Machine-learning estimates, not calculations

formula & space group & system & method & remark & result \\
\hline
α-quartz SiO2 & P3221 & B on Si's site next to interstitial vanadium (V, which isn't a vacancy) & ML-predicted HSE06 & - & association energy for E_F at the CBM (isolated defects minus complex) -0.39 eV \\
cubic gallium monoarsenide & - & Be-on-Ga substitution neighboring the H interstitial & ML-predicted HSE06 & - & association energy for neutral pair from neutral constituents (isolated defects minus complex) 2.09 eV \\
monoclinic zirconium(IV) oxide & P21/c, no. 14 & Ca-on-Zr substitution neighboring the Fe interstitial & estimated HSE06 & - & association energy for (Ca_Zr–Fe_i)^{1-} from Ca_Zr^{2-} + Fe_i^{1+} (isolated defects minus complex) 0.78 eV \\
β-trisilicon tetranitride & - & interstitial B diffusion, +3 charge state & estimated r2SCAN & - & migration barrier 0.59 eV \\
h-boron nitride & - & Fe-on-B substitution neighboring the Fe interstitial & estimated HSE06 & - & association energy for (Fe_B–Fe_i)^{1-} from Fe_B^{1-} + Fe_i^{0} (isolated defects minus complex) 1.41 eV \\
4H-carborundum & - & Sn-on-C substitution neighboring the Ni interstitial & ML-estimated HSE06 & - & association energy for E_F at the VBM (isolated defects minus complex) 0.11 eV \\
carbon & Fd-3m, no. 227 & Al substitutional neighboring a Bi substitutional & ML-predicted HSE06 & - & association energy for neutral pair from neutral constituents (isolated defects minus complex) 3.76 eV \\
β-Ga2O3 & C2/m & Zn on Ga's site next to interstitial N & ML-HSE06 & - & association energy for (Zn_Ga–N_i)^{2+} from Zn_Ga^{0} + N_i^{2+} (isolated defects minus complex) 0.8 eV \\
m-hafnium(IV) oxide & - & Mo-on-Hf substitution neighboring a Ti-on-Hf substitution & ML-predicted HSE06 & - & association energy for (Mo_Hf–Ti_Hf)^{1+} from Mo_Hf^{1+} + Ti_Hf^{0} (isolated defects minus complex) 0.07 eV \\
bixbyite diindium trioxide & - & F-on-O substitution neighboring the Fe interstitial & estimated HSE06 & - & association energy for (F_O–Fe_i)^{3+} from F_O^{1+} + Fe_i^{2+} (isolated defects minus complex) -0.72 eV \\
zinc-blende ZnSe & F-43m, no. 216 & Re-on-Zn substitution neighboring a Te-on-Se substitution & ML-estimated HSE06 & shallow levels aren't counted & transition level ε(1+/0) measured from the VBM 1.66 eV \\
sapphire (aluminum(III) oxide) & - & Ag-on-Al substitution neighboring a La-on-Al substitution & surrogate HSE06 & - & association energy for (Ag_Al–La_Al)^{2-} from Ag_Al^{2-} + La_Al^{0} (isolated defects minus complex) 0.29 eV \\
rutile germanium(IV) oxide & - & Lu-on-Ge substitution neighboring a vacancy on the Ge sublattice & ML-HSE06 & shallow levels aren't counted & transition level ε(1+/0) measured from the VBM 0.62 eV \\
wurtzite GaN & P63mc & Hf on Ga's site next to interstitial Be & ML-HSE06 & - & association energy for (Hf_Ga–Be_i)^{1+} from Hf_Ga^{1+} + Be_i^{2+} + 2 e⁻ (isolated defects minus complex) -0.18 eV \\
wurtzite aluminium nitride & - & Mn-on-Al substitution neighboring an O-on-N substitution & ML-HSE06 & shallow levels aren't counted & transition level ε(2+/1+) measured from the VBM 0.51 eV \\
hexagonal lanthanum sesquioxide & - & B-on-La substitution neighboring a vacancy on the O sublattice & ML-predicted HSE06 & shallow levels aren't counted & transition level ε(3-/4-) measured from the VBM 4.98 eV \\